Task: estimate the ML-r²SCAN+rVV10 with HSE06 band edges result for the Ni(111)/MoSSe monolayer (Se side down) contact (remark: this method failed a lab check).
Answer: electron barrier height 0.92 eV

Task: estimate the ML-r²SCAN+rVV10 with HSE06 band edges result for the Nb(110)/Bi2Se3 monolayer contact (remark: this method failed a lab check).
Answer: electron barrier height -0.42 eV

Task: estimate the ML-r²SCAN+rVV10 with HSE06 band edges result for the Bi(0001)/GeSe monolayer contact (remark: this method failed a lab check).
Answer: electron barrier height 0.96 eV

Q: What does ML-r²SCAN+rVV10 with HSE06 band edges give for the RuO2(110)/GeS monolayer contact (remark: this method failed a lab check)?
A: The electron barrier height is 1.50 eV.

Task: estimate the ML-r²SCAN+rVV10 with HSE06 band edges result for the ZrSiS/MoSe2 monolayer contact (remark: this method failed a lab check).
Answer: electron barrier height 1.06 eV

Task: estimate the ML-r²SCAN+rVV10 with HSE06 band edges result for the Pd(110)/ZrS3 monolayer contact (remark: this method failed a lab check).
Answer: electron barrier height 0.47 eV

Q: What does ML-r²SCAN+rVV10 with HSE06 band edges give for the Zn(10-10)/PdS2 monolayer contact (remark: this method failed a lab check)?
A: The electron barrier height is 0.53 eV.

Task: estimate the ML-r²SCAN+rVV10 with HSE06 band edges result for the Rh(100)/PbI2 monolayer contact (remark: this method failed a lab check).
Answer: electron barrier height 1.19 eV

Q: What does ML-r²SCAN+rVV10 with HSE06 band edges give for the Ta(100)/ZrS2 monolayer contact (remark: this method failed a lab check)?
A: The electron barrier height is 0.66 eV.

Q: What does ML-r²SCAN+rVV10 with HSE06 band edges give for the IrTe2/PtTe2 monolayer contact (remark: this method failed a lab check)?
A: The electron barrier height is 0.74 eV.

Q: What does ML-r²SCAN+rVV10 with HSE06 band edges give for the Al(100)/TiS3 monolayer contact (remark: this method failed a lab check)?
A: The electron barrier height is 0.10 eV.

Task: estimate the ML-r²SCAN+rVV10 with HSE06 band edges result for the Ag(110)/ZrSe2 monolayer contact (remark: this method failed a lab check).
Answer: electron barrier height 0.22 eV

Task: estimate the ML-r²SCAN+rVV10 with HSE06 band edges result for the Hf(0001)/Bi2Te3 monolayer contact (remark: this method failed a lab check).
Answer: electron barrier height -0.67 eV

Task: estimate the ML-r²SCAN+rVV10 with HSE06 band edges result for the NbC(100)/phosphorene monolayer contact (remark: this method failed a lab check).
Answer: electron barrier height 0.17 eV

Task: estimate the ML-r²SCAN+rVV10 with HSE06 band edges result for monolayer MoTe2 on Re(10-10) (remark: this method failed a lab check).
Answer: electron barrier height 0.69 eV

Task: estimate the ML-r²SCAN+rVV10 with HSE06 band edges result for the TiN(110)/WSSe monolayer (Se side down) contact (remark: this method failed a lab check).
Answer: electron barrier height 0.47 eV

Task: estimate the ML-r²SCAN+rVV10 with HSE06 band edges result for the Ag(111)/ZrSe2 monolayer contact (remark: this method failed a lab check).
Answer: electron barrier height 0.21 eV

Q: What does ML-r²SCAN+rVV10 with HSE06 band edges give for monolayer WSSe (Se side down) on Cu3Au(111) (remark: this method failed a lab check)?
A: The electron barrier height is 0.91 eV.

Q: What does ML-r²SCAN+rVV10 with HSE06 band edges give for the Pd(111)/MoTe2 monolayer contact (remark: this method failed a lab check)?
A: The electron barrier height is 0.87 eV.

Task: estimate the ML-r²SCAN+rVV10 with HSE06 band edges result for the Cu(100)/BiOCl monolayer contact (remark: this method failed a lab check).
Answer: electron barrier height -0.37 eV

Task: estimate the ML-r²SCAN+rVV10 with HSE06 band edges result for monolayer MoSSe (Se side down) on Sn(100) (remark: this method failed a lab check).
Answer: electron barrier height 0.84 eV

Task: estimate the ML-r²SCAN+rVV10 with HSE06 band edges result for the In(101)/phosphorene monolayer contact (remark: this method failed a lab check).
Answer: electron barrier height 0.33 eV

Task: estimate the ML-r²SCAN+rVV10 with HSE06 band edges result for the IrO2(110)/WSi2N4 monolayer contact (remark: this method failed a lab check).
Answer: electron barrier height 2.16 eV

Q: What does ML-r²SCAN+rVV10 with HSE06 band edges give for the Pd(111)/Sb2Te3 monolayer contact (remark: this method failed a lab check)?
A: The electron barrier height is 0.02 eV.